Machine-learning estimates, not calculations

Tl(0001) in contact with rutile-type TiO2(110); surrogate r2SCAN+rVV10 (remark: this method failed a lab check: a work of adhesion's change between two substrates); work of separation: 0.83 J/m²
Pbcn Mo2C(101) on I4/mmm Pt2Si(101); surrogate r2SCAN+rVV10; work of separation: 3.4 J/m²